Calculated results with some random noise added

1. zinc-blende ZnS, missing sulfur atom beside chlorine on the sulfur site: approximate HSE06 (remark: the host may rearrange around Cl_S–v_S(0)) location of ε(+1/0) above the valence band edge 2.7 eV
2. hexagonal La2O3, interstitial Sn atom in charge state 0: approximate r2SCAN migration enthalpy (within the (0 0 1) plane) 0.62 eV
3. 2H-MoS2, C at a S site paired with a Re atom occupying a Mo site: approximate HSE06 +1/0 level, VBM-referenced -0.06 eV
4. TiO2, B on interstitial sites in charge state +3, rutile: approximate r2SCAN migration barrier (along [0 0 1]) 0.7 eV
5. bixbyite Sc2O3, nearest-neighbour pair of substitutional N on the O site and F at a site normally held by O: approximate HSE06 ε(+1/0) above the valence band maximum 1.97 eV
6. zinc-blende SiGe, substitutional B on the Si sublattice next to interstitial O, an ordered alloy: approximate HSE06 (remark: B_Si(-1) can rearrange into a lower defect) binding energy of the pair in charge state -1 0.35 eV
7. diamond cubic Si, sulfur substituting for silicon next to a vacant silicon site: approximate HSE06 pair binding energy for a Fermi level at the valence band's top 2.16 eV
8. wurtzite GaN (P63mc), Mn_Ga substitutional defect adjacent to an extra H atom between lattice sites: approximate HSE06 defect-pair binding energy for Mn_Ga(-1) + H_i(+1) → Mn_Ga–H_i(0) 1.01 eV
9. wurtzite AlN, nearest-neighbour pair of the Ti-on-Al substitution and the Hf_Al substitutional defect: approximate HSE06 depth of the +2/+1 level below the CBM 2.29 eV
10. monoclinic HfO2, substitutional Ti on the Hf site next to substitutional Y on the Hf site: approximate HSE06 transition level for -2/-3 relative to the VBM 5.79 eV
11. α-quartz SiO2, nearest-neighbor pair of Zr at a Si site and Zr substituting for Si: approximate HSE06 0/-1 charge-state transition energy above the VBM 6.42 eV
12. MgO (Fm-3m), nearest-neighbour pair of one Ti atom in place of a host Mg atom and an empty Mg lattice site: approximate HSE06 transition level for +1/0 relative to the VBM 0.42 eV
13. C (Fd-3m), complex of the carbon vacancy and a missing carbon atom: approximate HSE06 fixed-charge binding energy for v_C(-1) + v_C(-1) → v_C–v_C(-2) 2.82 eV
14. α-Al2O3, first-neighbour pair formed by Cl at a site normally held by O and Zr on the Al sublattice: approximate HSE06 binding energy when E_F lies at mid-gap -0.33 eV
15. beta-Ga2O3 (C2/m), Fe atom occupying a Ga site beside Ca at a Ga site: approximate HSE06 E(+1/0) − E_VBM 1.44 eV
16. 4H-SiC (P63mc), Ge_Si-S_C complex: approximate HSE06 fixed-charge binding energy for Ge_Si(0) + S_C(+2) → Ge_Si–S_C(+2) 0 eV